Machine-learning estimates, not calculations

According to ML-predicted r2SCAN+rVV10, F-43m AlP(110) on I-42d ZnGeP2(101) has an ideal work of separation of 1.21 J/m^2.